ML estimates for materials that may not exist (not calculations):

ML-r2SCAN gives Cs₂Mn₂PtS₆ (space group P222₁, orthorhombic) a r2SCAN electronic dielectric constant of 6.08. ML-r2SCAN gives Ca3Ni2Ga9 (space group Immm) an estimated bandgap of 0.00 eV. ML-r2SCAN+rVV10 predicts that glassy Bi₂O₃–Nb₂O₅ (65 mol% Bi₂O₃, 35 mol% Nb₂O₅) (remark: a learned potential made the glass) has a modulus of elasticity in tension of 54 GPa. ML-r2SCAN with HSE06's shift predicts that glassy Al₂O₃–La₂O₃–Y₂O₃–SrO (43.9 mol% Al₂O₃, 16.7 mol% La₂O₃, 14.9 mol% Y₂O₃, 24.6 mol% SrO) (remark: a learned potential made the glass; this method failed a lab check) has an estimated optical gap E_opt from Tauc extrapolation of 5.67 eV. ML-r2SCAN+rVV10 gives ScSi(010) (Cmcm)/BaZrO₃(100) (Pm3̄m) (remark: this method failed a lab check) an interfacial work of separation of 1.68 J m-2. ML-r2SCAN gives La4TiO4Se4 (space group C2/m) an incompressibility of 74 GPa. ML-r2SCAN+U+rVV10 gives Ni₄Ta₂O₉ (space group Pbcn, orthorhombic) an incompressibility of 189 GPa. ML-r2SCAN gives Ba₅B₄UO₁₄ (space group Cm, monoclinic) a low-frequency dielectric constant of 11.0. ML-HSE06 predicts that the point defect P_Cd in Ca₂CdSbP (space group Cmc2₁, orthorhombic) (remark: further charges may be stable) has a transition level ε(1+/0) measured from the VBM of 0.46 eV. ML-r2SCAN predicts that Ba₂(NO₃)(OH)₃ (space group P6̄2m, hexagonal) has a hole mass of 4.0 m₀. an ML model of a dielectric-dependent hybrid + spin-orbit coupling gives β-Al₀.₂₅In₀.₂₅Ga₁.₅O₃/β-Al₀.₇₅In₀.₅Ga₀.₇₅O₃ on β-In₀.₂₅Ga₁.₇₅O₃(010) (remark: this method failed a lab check) an Ev(β-Al₀.₂₅In₀.₂₅Ga₁.₅O₃) - Ev(β-Al₀.₇₅In₀.₅Ga₀.₇₅O₃) of 0.00 eV. ML-r2SCAN gives Ra₂HfMn₂SnO₁₀ (space group Fm3̄m, cubic) a formation energy per atom of -2.55 eV atom⁻¹.